Estimated by a model fitted to DFT

hafnium zirconium oxide HfZrO4 (No. 7), nitrogen-carbon pair (N_i–C_O), ordered alloy phase | surrogate HSE06 | binding energy (positive if they attract) (C_O(-2) + N_i(-1) → C_O–N_i(-3)) -0.04 eV
indium gallium zinc oxide InGaZnO4 (No. 10), indium-aluminum pair (In_Zn–Al_In), ordered alloy phase | estimated HSE06 | binding energy (positive if they attract) (Fermi level at the conduction band's bottom) 0.09 eV
4H-SiC (P63mc), interstitial F next to interstitial N | estimated HSE06 | binding energy (positive if they attract) (F_i(-1) + N_i(+1) → F_i–N_i(0)) 1.81 eV
zinc-blende GaP (F-43m), In on Ga's site next to Si on Ga's site | ML-predicted HSE06 | binding energy (positive if they attract) (between neutral defects) 0.05 eV